Estimates, from a fitted model

Hint: Mg0.87Zn0.13S has an ML-estimated thermal conductivity of 2.06 W/(m K).

Hint: Ag2 Ba2 Co1 O2 S2 has an ML-estimated band-gap energy of 1.58 electronvolts.